{"formula": "Ca2PtO4", "sg": "Pbam", "case": "(110) surface", "xc": "ML-r2SCAN+rVV10", "ionisation energy [eV]": 2.61}
{"formula": "Al3Sc(111) on NbC(110) (rock salt structure)", "xc": "ML-r2SCAN+rVV10", "remark": "this method failed a lab check", "work of separation [J/m²]": 3.60}